Compound & Symmetry & System & Method & Result \\
\hline
Be4CsAs3 & P4/mmm & absolute temperature 300 K & ML-DFT (r2SCAN) & frequency ω at which the normalized cumulative κL reaches 50% 95 cm⁻¹ \\
Cd16Hg16O31Te & Pbcn & - & ML-DFT (r2SCAN) & predicted slope of the minimum direct gap vs. ln(V/V0) -0.6 eV \\
Ru2Ni9Zn2V3 & P4/mmm & - & ML-DFT (r2SCAN) & calculated density 9 g/cm^3 \\
Cu2Ge3O8 & C2/m & - & ML-DFT (r2SCAN) & vibrational Helmholtz free energy at 600 K -22 meV per atom \\